Values estimated by a neural network for real and hypothetical materials (not first-principles results):

Crystal	Space group	Theory	Reflectivity (650 nm) [%]
AgMgP2	I-4m2, no. 119	ML-r²SCAN	37.5
Ba6Ca2FeNi3Ag4	Cmmm	ML-r2SCAN+rVV10	53.7
Rh2YZn	P4/mmm, no. 123	ML-r²SCAN	52.5
Cu2Ga3Mg3V	P-62m, no. 189	ML-r²SCAN	62.3